Approximate values from a learned model for known or invented materials (not first-principles results).

Sr7Zr(AlO3)6 (C2) by ML-r2SCAN -> mean linear CTE at 300 K 8 ppm/°C